Estimates from a network trained on simulations (not first-principles results).

We ran ML-r2SCAN+rVV10 on rhombohedral BaTiO₃(112̄0) on tetragonal BaTiO₃(100) (remark: this method failed a lab check) and found that its separation work is 1.6 J/m^2.